Estimated by a model fitted to DFT

{"compound": "hexagonal NbN(10-10)/cubic LaN(100) interface", "method": "ML-predicted r²SCAN+rVV10", "remark": "this method failed a lab check: work of separation", "W_sep [J/m²]": 1.45}